Task: estimate the ML-r2SCAN+rVV10 result for C12H8CuPu2N2O4 (No. 14).
Answer: hole effective mass mh* 14.2 mₑ

Task: estimate the ML-r2SCAN+rVV10 result for Na6Hf5Zn3Te12PdS4 (P-1).
Answer: hole effective mass mh* 0.62 mₑ

Q: What does ML-r2SCAN+rVV10 give for RbCdAuSe2 (P-1)?
A: The hole effective mass mh* is 1.01 mₑ.

Q: What does ML-r2SCAN+rVV10 give for Ba(AsF6)2 (P-4m2)?
A: The hole effective mass mh* is 13.2 mₑ.